crystal; theory; remark; formation energy [eV atom⁻¹]
amorphous 81.1SiO2–13.7SrO–5.3Y2O3 (mol%); ML-r²SCAN; a learned potential made the glass; -3.06
amorphous Mg44Ti28Si28 oxide; ML-r²SCAN; a learned potential made the glass; -2.99
amorphous 66.3SiO2–19.4SrO–9.1Y2O3–5.1Al2O3 (mol%); ML-r²SCAN; a learned potential made the glass; -3.17
amorphous Se31Si12Te57; ML-r2SCAN+D3; a learned potential made the glass; -0.02
amorphous 69.9SiO2–22.6TiO2–7.5Al2O3 (mol%); ML-r²SCAN; a learned potential made the glass; -2.97
amorphous 78.6La2O3–21.4SrO (mol%); ML-r²SCAN; a learned potential made the glass; -3.19
a-As15Te35Se50; ML-r2SCAN+D3; a learned potential made the glass; 0.06
amorphous Ge27Ga10Te48Se15; ML-r2SCAN+D3; a learned potential made the glass; -0.09
amorphous 29.9La2O3–50.6TeO2–19.5MgO (mol%); ML-r²SCAN; a learned potential made the glass; -2.54
amorphous Sc31Si31La25Al13 oxynitride with 21% N; ML-r²SCAN; a learned potential made the glass; -2.97
amorphous Si74Ta15La11 oxide; ML-r²SCAN; a learned potential made the glass; -3.01
a-Ge14As4S82; ML-r2SCAN+D3; a learned potential made the glass; -0.08